A fitted model's guesses (not first-principles results)

tetragonal BaAu<sub>2</sub>O<sub>4</sub> (I4<sub>1</sub>/a), point defect N<sub>O</sub>
functional: ML-r2SCAN with HSE06 band edges
remark: further charges may be stable
(+/0) defect level above the top of the valence band: 0.39 eV

tetragonal Ga<sub>10</sub>Co<sub>5</sub>S<sub>12</sub>O<sub>8</sub> (I-4), point defect V<sub>S</sub>
functional: ML-DD-RSH-CAM
remark: further charges may be stable
(+/0) defect level above the top of the valence band: 1.90 eV

orthorhombic KZnGa<sub>2</sub>P<sub>3</sub> (Ama2), point defect P<sub>Ga</sub>
functional: ML-r2SCAN with HSE06 band edges
remark: further charges may be stable
(+/0) defect level above the top of the valence band: 0.71 eV

monoclinic AgAuO<sub>2</sub> (P2<sub>1</sub>/c), point defect Sr<sub>Ag</sub>
functional: ML-HSE06
remark: further charges may be stable
(+/0) defect level above the top of the valence band: 1.78 eV